formula	symmetry	case	method	energy to exchange two nearby atoms [eV]
HgTe	P6422	Hg and Te on each other's sites, charge: 0	ML-r²SCAN+rVV10	1.87
AgCaF6Sc	P42nm	Sc–Ag antisite pair, charge: 0	ML-r2SCAN	1.44
Fe5Mo2O18V5	P422	Mo–Fe antisite pair, charge: 0	ML-r²SCAN+U	0.13
Sr2VO3(PO4)	Cm	Sr and V on each other's sites, charge: 0	ML-r2SCAN	5.86
AsZr3	Pm-3n	As–Zr antisite pair, charge: 0	ML-r2SCAN	2.03
CoPt	P4/mmm	Co–Pt antisite pair, charge: 0	ML-r2SCAN	0.63
CsTlGeS3	P63/mcm	Ge and Tl on each other's sites, charge: 0	ML-r²SCAN+rVV10	2.12
Fe3InSn2	P6/mmm	Fe–Sn antisite pair, charge: 0	ML-r2SCAN	2.19
CuIn	Pnma	Cu and In on each other's sites, charge: 0	ML-r2SCAN	1.17
InGa7As8	Cm	Ga and In on each other's sites, charge: 0	ML-r2SCAN	-0.20
CZr	P63/mmc	C–Zr antisite pair, charge: 0	ML-r2SCAN	12.99
P4VW	Cm	W–P antisite pair, charge: 0	ML-r2SCAN	4.58
ZnFe4F14	Pca21	Zn and Fe on each other's sites, charge: 0	ML-r²SCAN+U	0.51
Pd2PtSr	Cmcm	Pd–Sr antisite pair, charge: 0	ML-r2SCAN	2.85
Ni4Sn2Sr	I4/mcm	Ni–Sn antisite pair, charge: 0	ML-r2SCAN	1.88
MnSSeZn	R3m	Se–Mn antisite pair, charge: 0	ML-r2SCAN	5.46